Surrogate-model predictions

Formula & Functional & Remark & Work of separation (WoS) [J/m2] \\
\hline
Zr₂InN (0001) (P6₃/mmc) with a PtSn (101̄0) (P6₃/mmc) overlayer & surrogate r2SCAN+rVV10 & - & 3.28 \\
SiC (111)A (F4̄3m) with a TiB₂ (0001) (P6/mmm) overlayer & surrogate r2SCAN+rVV10 & this method failed a lab check: work of separation & 5.4 \\
CaZn₂As₂ (101̄1) (P3̄m1) with a La₂O₂S (011̄1) (P3̄m1) overlayer & surrogate r2SCAN+rVV10 & - & 1.17 \\
CuInSe₂ (103) (I4̄2d) with a V₂AlC (0001) (P6₃/mmc) overlayer & surrogate r2SCAN+rVV10 & this method failed a lab check: work of separation & 2.97 \\
Pm-3m Pd3Sn(100) on Fm-3m LaSb(100) & surrogate r2SCAN+rVV10 & - & 2.4 \\
Sc₅Si₃ (0001) (P6₃/mcm) with a LaNi₂ (111) (Fd3̄m) overlayer & surrogate r2SCAN+rVV10 & - & 2.42 \\
LaCuO₃ (101̄4) (R3̄c) with a NdCd (100) (Pm3̄m) overlayer & surrogate r2SCAN+rVV10 & - & 5.65 \\
BaSnF₆ (011̄2) (R3̄) with a TaRu (101) (P4/mmm) overlayer & surrogate r2SCAN+rVV10 & this method failed a lab check: work of separation & 2.22 \\